A fitted model's guesses for possibly hypothetical materials (not simulated directly)

| formula | functional | remark | barrier height for electrons going from the semiconductor to the insulator [eV] |
|---|---|---|---|
| interface between a-Si0.6Hf0.4O1.45N0.36 and Si3Ge | ML-r2SCAN with hybrid band edges | a learned potential made the glass; this method failed a lab check | 2.14 |